Machine-learning estimates for possibly hypothetical materials (not first-principles results).

crystal & symmetry & system & functional & ionization potential [eV] \\
\hline
sodium ferrate(IV) & P1̄ & (101̄)-oriented surface & ML-r2SCAN & 3.24 \\
MgMnPN₃ (210) surface & Pna2₁ & - & ML-r2SCAN & 4.01 \\
Cs2SnTe3 & Cmce & (001) surface & ML-r2SCAN+rVV10 & 4.86 \\
UH₈C₆O₆ (1̄21) surface & P1̄ & - & ML-PBEsol & 6.89 \\
Ge₁₂Bi₃LuO₂₈ (101) surface & C2/m & - & ML-r2SCAN & 5.76 \\
AgBiO₂ (001) surface & P2₁/m & - & ML-r2SCAN+rVV10 & 4.93 \\
CuFeCr₄Se₈ (110) surface & F4̄3m & - & ML-r2SCAN & 5.37 \\
Rb₂MnTe₂ (011) surface & Ibam & - & ML-r2SCAN & 3.58 \\
NaW2SbO8 & C2 & (201) surface & ML-r2SCAN & 7.19 \\
MnCoO₂ (100) surface & Fd3̄m & - & ML-r2SCAN & 3.78 \\
Lu2MnSe4 & Fd-3m & (100) surface & ML-r2SCAN & 5.67 \\
CsRhSiSeS3 & R-3 & (0001) surface & ML-r2SCAN & 3.89 \\
CaAg₃Nb₁₁O₃₀ (101̄1) surface & R3 & - & ML-r2SCAN & 6.63 \\
strontium sulfate (101) surface & C2 & - & ML-r2SCAN & 7.06 \\
BaSrO₂ (100) surface & Fd3̄m & - & ML-r2SCAN+rVV10 & 3.37 \\
CsRbK₄P₂ (0001) surface & R3̄m & - & ML-r2SCAN & 1.54 \\
Rb₂AcReN₄ (010) surface & Pmn2₁ & - & ML-r2SCAN & 2.47 \\
Li2Cr4Si4O13 & P-1 & (001) surface & ML-r2SCAN & 4.18 \\
Ga₁₂O₁₇S (010) surface & Cm & - & ML-r2SCAN & 6.71 \\
Tl₂TeBr₄ (101) surface & I4/mmm & - & ML-r2SCAN & 5.96 \\
La₃HgAlS₇ (101̄0) surface & P6₃ & - & ML-r2SCAN & 5.82 \\
KHgPSe4 & Pnma & (011) surface & ML-r2SCAN+rVV10 & 5.10 \\
La₄RhSi₅O₁₈ (001) surface & Pnma & - & ML-r2SCAN & 6.00 \\
SrTiGeO₅ (010) surface & C2/c & - & ML-r2SCAN & 6.65 \\
SrAlSi4N7 & P63mc & (11-20) surface & ML-r2SCAN & 5.98 \\
potassium metagermanate (101̄) surface & C2/m & - & ML-r2SCAN & 4.61 \\
Ag₂FeGeS₄ (010) surface & Pmn2₁ & - & ML-r2SCAN & 5.13 \\
KMgRhCl6 & P312 & (2-1-12) surface & ML-r2SCAN+rVV10 & 6.51 \\
GeV₄O₁₁ (100) surface & P2/c & - & ML-r2SCAN & 6.81 \\
Ga₂ZrO₅ (010) surface & Pnma & - & ML-r2SCAN & 7.47 \\
calcium metaphosphate (201) surface & C2/m & - & ML-r2SCAN+rVV10 & 8.02 \\
RbBS₂ (112̄0) surface & R3̄c & - & ML-r2SCAN & 4.67 \\